ML-r²SCAN+rVV10 with HSE06 band edges predicts that P63/mmc WB2(0001) on P42/mnm MgF2(110), fit 2 (remark: this method failed a lab check) has an electron injection barrier of 2.7 eV.

ML-r²SCAN+rVV10 with HSE06 band edges gives the orthorhombic HfSi (210)/α-CdP2 (010) interface (remark: this method failed a lab check) an electron injection barrier of 1.2 eV.

ML-r²SCAN+rVV10 with HSE06 band edges gives the fcc Cu (100)/orthorhombic GeS (100) interface (remark: this method failed a lab check) an electron injection barrier of 0.7 eV.

ML-r²SCAN+rVV10 with HSE06 band edges predicts that the trigonal Co2AlSi2 (01-11)/6H SiC (0001)B interface (remark: this method failed a lab check) has an electron injection barrier of 1.1 eV.

ML-r²SCAN+rVV10 with HSE06 band edges predicts that P6/mmm NbB2(10-11) on Fm-3m Ba2MgWO6(110) (remark: this method failed a lab check) has an electron injection barrier of 0.5 eV.

ML-r²SCAN+rVV10 with HSE06 band edges predicts that the cubic PtAl (110)/pyrochlore Gd2Ti2O7 (100) interface (remark: this method failed a lab check; 4f levels left out) has an electron injection barrier of 0.7 eV.

ML-r²SCAN+rVV10 with HSE06 band edges gives the B2 YAg (110)/tetragonal BaSe3 (100) interface (remark: this method failed a lab check) an electron injection barrier of 0.8 eV.

ML-r²SCAN+rVV10 with HSE06 band edges predicts that P42/mnm RuO2(110) on Fm-3m KH(100) (remark: this method failed a lab check) has an electron injection barrier of 2.9 eV.